# Properties predicted by machine learning for possibly hypothetical materials (not simulated directly)

Ta2Zn (01-12) surface (space group #164) by ML-r2SCAN+rVV10 -> work function 4.3 eV